Surrogate-model predictions

rutile GeO2 [P42/mnm], nearest-neighbour pair of one Be atom in place of a host Ge atom and Ca occupying one Ge site
functional: estimated HSE06
fixed-charge binding energy for Be_Ge(0) + Ca_Ge(+1) → Be_Ge–Ca_Ge(+1): 1.99 eV

SiGe, Co atom at an interstitial site in charge state +1, ordered zinc-blende
functional: surrogate r2SCAN
diffusion barrier: 0.6 eV

SiC [P63mc], In migration by the interstitial mechanism, 4H, charge -1
functional: surrogate r2SCAN
migration enthalpy: 1.97 eV

rock-salt MgO, nearest-neighbour pair of F on the O sublattice and C at an interstitial site
functional: ML-HSE06
remark: shallow levels aren't counted
ε(+5/+3) referenced to the valence band edge: 0.95 eV

AlN [P63mc], mobile interstitial Pd in the +1 charge state, wurtzite
functional: ML-estimated r2SCAN
rate-limiting migration barrier: 0.92 eV

monoclinic HfO2, lanthanum replacing a hafnium atom beside indium at a hafnium site
functional: surrogate HSE06
binding energy (positive if they attract) (Fermi level at mid-gap): -0.06 eV

diamond (C), Mo on C's site next to interstitial Be
functional: surrogate HSE06
remark: shallow levels aren't counted
E(+1/0) − E_VBM: 3.32 eV

beta-Ga2O3 [C2/m], nearest-neighbor pair of a N interstitial and substitutional In on the Ga sublattice
functional: estimated HSE06
remark: shallow levels aren't counted
ε(0/-1) above the valence band maximum: 2.76 eV